Machine-learning estimates, not calculations

With surrogate r2SCAN+rVV10, we obtain for Fm-3m CoSi2(110)/I-42m Ag2ZnSnS4(001) (remark: this method failed a lab check: work of separation) a W_sep of 0.96 J/m^2.
Calculations on I4_1/amd Sn(101)/Cmcm ScGe2(010) with surrogate r2SCAN+rVV10 yield a W_sep of 1.61 J/m^2.
With surrogate r2SCAN+rVV10, we obtain for C2/m Ni3Sn4(100) on P63/mcm Nb5N6(10-10) a W_sep of 2.87 J/m^2.
With surrogate r2SCAN+rVV10, we obtain for Cmcm YGe(010)/P6/mmm TiB2(10-11) a W_sep of 2.69 J/m^2.
Calculations on W(110) on top of Sn-ended orthorhombic perovskite-structured SrSnO3(010) with surrogate r2SCAN+rVV10 (remark: this method failed a lab check: a work of adhesion's change between two substrates) yield a W_sep of 3.22 J/m^2.
Calculations on Fm-3m Li2Se(110)/F-43m TiCoSb(110) with surrogate r2SCAN+rVV10 yield a W_sep of 1.45 J/m^2.
Calculations on Im-3m Li(110) on Pm-3m ZrRu(111) with surrogate r2SCAN+rVV10 yield a W_sep of 2.58 J/m^2.
With surrogate r2SCAN+rVV10, we obtain for P63/mmc Nb2GaC(10-10) on R-3m BaSiF6(11-20) (remark: this method failed a lab check: work of separation) a W_sep of 0.34 J/m^2.
Calculations on Pm-3m ErMg(110)/C2/c SrAl4O7(001) with surrogate r2SCAN+rVV10 (remark: this method failed a lab check: work of separation) yield a W_sep of 2.03 J/m^2.
Calculations on Fd-3m Bi2Ru2O7(111)/Pm-3m LaPb3(111) with surrogate r2SCAN+rVV10 yield a W_sep of 1.98 J/m^2.
With surrogate r2SCAN+rVV10, we obtain for P-3m1 TiTe2(0001)/R-3m Ba3Nb2O8(0001) (remark: this method failed a lab check: work of separation) a W_sep of 0.3 J/m^2.
With surrogate r2SCAN+rVV10, we obtain for Fm-3m AcH2(111)/P6_3/mmc Re(0001) a W_sep of 2.69 J/m^2.
Calculations on Ca(111) on top of scheelite-structured CaWO4(112) with surrogate r2SCAN+rVV10 (remark: this method failed a lab check: a work of adhesion's change between two substrates) yield a W_sep of 1.21 J/m^2.
With surrogate r2SCAN+rVV10, we obtain for Pnma LaInO3(100)/P6_3/mmc WSe2(0001) a W_sep of 0.44 J/m^2.
Calculations on Pm-3m Ti3InN(110)/P6_3/mmc Zr(10-11) with surrogate r2SCAN+rVV10 yield a W_sep of 3.82 J/m^2.
Calculations on R-3m RbErO2(10-14)/R3m KNO3(11-20) with surrogate r2SCAN+rVV10 yield a W_sep of 0.6 J/m^2.
Calculations on I4/mcm CoSn2(100) on Fm-3m NaCl(110) with surrogate r2SCAN+rVV10 (remark: this method failed a lab check: work of separation) yield a W_sep of 0.31 J/m^2.
Calculations on P4132 Nb3Al2C(110) on P-4m2 InGaP2(100) [zincblende (110)] with surrogate r2SCAN+rVV10 (remark: this method failed a lab check: work of separation) yield a W_sep of 2.12 J/m^2.
With surrogate r2SCAN+rVV10, we obtain for P2_13 PdGa(110)/P-3m1 Ti2O(0001) a W_sep of 3.92 J/m^2.
Calculations on P63/mcm Zr5Al3C(10-11) on Pnma SnSe(100) with surrogate r2SCAN+rVV10 (remark: this method failed a lab check: work of separation) yield a W_sep of 1.96 J/m^2.
Calculations on P-1 Nb2Se9(001)/Fm-3m MgO(100) with surrogate r2SCAN+rVV10 yield a W_sep of 0.26 J/m^2.
Calculations on P6/mmm NbAu2(11-20)/Pnma SrCaSn(001) with surrogate r2SCAN+rVV10 (remark: this method failed a lab check: work of separation) yield a W_sep of 1.99 J/m^2.
With surrogate r2SCAN+rVV10, we obtain for Pm-3m HfIr3(100) on I4/mmm SnF4(001) (remark: this method failed a lab check: work of separation) a W_sep of 1.58 J/m^2.
Calculations on Im-3m K(111)/C2/m TaTe2(20-1) with surrogate r2SCAN+rVV10 yield a W_sep of 0.96 J/m^2.